Properties predicted by machine learning for possibly hypothetical materials (not first-principles results):

NiMg2As4 (C2/m), (103) surface / ML-r2SCAN meta-GGA / specific surface energy 0.55 J m-2
amorphous Ga₅Ge₂₀Si₆₁Te₁₄ / ML-r2SCAN+D3 (remark: a learned potential made the glass) / formation energy per atom -0.19 eV/atom
cubic RbBr (110) grown on tetragonal SnO₂ (100) / ML-r2SCAN+rVV10 with HSE06 band edges / VBO (RbBr relative to SnO₂) 0.60 eV
cubic CaS (100) contacted by TiSi₂ (010) (Fddd) / ML-r2SCAN+rVV10 with HSE06 band edges (remark: this method failed a lab check) / n-type Schottky barrier height 0.93 eV
amorphous Hf₁₂Sb₄Te₂₈S₅₆ / ML-r2SCAN+rVV10 (remark: a learned potential made the glass) / formation energy per atom -0.33 eV/atom
ZrB₁₂ in contact with Si (110) / ML-r2SCAN with HSE06 band edges (remark: this method failed a lab check) / n-type Schottky barrier height 0.43 eV
TiRu in contact with β-Ga₂O₃ (010) / ML-r2SCAN with HSE06 band edges (remark: this method failed a lab check) / n-type Schottky barrier height 0.11 eV
amorphous Sb12In84Se4 / ML-r2SCAN+rVV10 (remark: a learned potential made the glass) / density 6.47 g/cm^3
a-Al₂O₃–Pt₃Sn interface, with 2 interfacial O atoms per nm² / ML-r2SCAN meta-GGA (remark: a learned potential made the glass; this method failed a lab check) / metal gate effective work function 5.48 eV
Cd1 F12 Sb2 (P1̄) / ML-r2SCAN+rVV10 / m_e* 0.69 mₑ
Pt8PTe7 (P-4m2), (101) surface / ML-r2SCAN+rVV10 / specific surface energy 0.66 J m-2
PbTa4O11 (R32) / ML-r2SCANh / estimated bandgap 4.51 eV
NaZn2AlTe4 (I-42m) / ML-r2SCAN+rVV10 / rigidity modulus 13.2 GPa
a-Al₂O₃–WOs interface / ML-r2SCAN meta-GGA (remark: a learned potential made the glass) / work of separation W_sep without relaxation 2.32 J m-2
Ca1 F6 Sn2 (P1̄), In_Sn defect / ML-r2SCAN+rVV10 with HSE06 band edges (remark: further charges may be stable) / transition level ε(+1/0) measured from the VBM 1.55 eV
Ge12 Ho3 Pd4 Y1 (Im3̄m) / ML-r2SCAN meta-GGA / resistivity ρ at 300 K 65 μΩ-cm
Co7 Mo1 Nb2 Ti1 (F4̄3m) / ML-r2SCAN meta-GGA / unscreened plasma frequency 2.65 eV
AlScIn2N4 (R-3m), temperature: 300 / ML-r2SCAN meta-GGA / average lattice thermal conductivity κ_L at 300 K without isotope scattering (Boltzmann transport equation, r2SCAN) 14.1 W/(m·K)
Ca1 K2 O4 Si1 (Pca2₁), neutral V_O defect, O-rich limit / ML-r2SCAN meta-GGA / defect formation enthalpy ΔH_f 6.00 eV
B1 Ru6 Zr2 (Fm3̄m), (100) slab / ML-r2SCAN meta-GGA / specific surface energy 2.74 J m-2
single-layer SnO/VN (100) interface / ML-r2SCAN+rVV10 with HSE06 band edges (remark: this method failed a lab check) / n-type Schottky barrier height 1.45 eV
Be1 Li3 O4 Rb3 (P2₁), (103̄) slab, from the bulk band edges / ML-r2SCAN meta-GGA / ionisation energy 2.70 eV
amorphous Ge₁₀As₆Te₂₂S₆₂ / an ML model of a learned potential / density 3.34 g/cm^3
O8 P2 Zn3 (P6̄) / ML-r2SCAN+U / compression modulus 83 GPa